Machine-learning estimates, not calculations

film of rhombohedral Y₂C(0001) on trigonal BaMg₂Bi₂(101̄1) / ML-predicted r²SCAN+rVV10 (remark: this method failed a lab check: work of separation) / work of separation per unit area 1.1 J/m^2
R-3m B13C2(01-12) on I41/amd YSi2(101) / ML-predicted r²SCAN+rVV10 / work of separation per unit area 2.9 J/m^2
film of cubic FeCo(110) on orthorhombic OsP₂(101) / ML-predicted r²SCAN+rVV10 (remark: this method failed a lab check: work of separation) / work of separation per unit area 3.4 J/m^2
film of fluorite-type NiSi₂(111) on α-V₃S(100) / ML-predicted r²SCAN+rVV10 / work of separation per unit area 3 J/m^2
P4/mmm PdHg(101) on Cmc21 Si2N2O(110) / ML-predicted r²SCAN+rVV10 (remark: this method failed a lab check: work of separation) / work of separation per unit area 1.3 J/m^2
film of cubic LaH₂(111) on orthorhombic NiGe(011) / ML-predicted r²SCAN+rVV10 / work of separation per unit area 2 J/m^2
film of fcc Ni(100) on monoclinic VS₄(010) / ML-predicted r²SCAN+rVV10 (remark: this method failed a lab check: work of separation) / work of separation per unit area 2.3 J/m^2
P63/mmc Mg(10-11) on P-3m1 Pr2O2Se(01-11) / ML-predicted r²SCAN+rVV10 (remark: this method failed a lab check: work of separation) / work of separation per unit area 0.9 J/m^2
film of tetragonal Ti₂N(110) on orthorhombic Ca₃AsN(110) / ML-predicted r²SCAN+rVV10 (remark: this method failed a lab check: work of separation) / work of separation per unit area 2.1 J/m^2
film of L12 CuAu₃(111) on cubic NdB₆(111) / ML-predicted r²SCAN+rVV10 / work of separation per unit area 2.1 J/m^2
film of α-Bi₂Ti₄O₁₁(201) on trigonal La₂O₃(0001) / ML-predicted r²SCAN+rVV10 / work of separation per unit area 1.3 J/m^2
film of tetragonal FePt(101) on tetragonal CrO₂(101) / ML-predicted r²SCAN+rVV10 / work of separation per unit area 2.4 J/m^2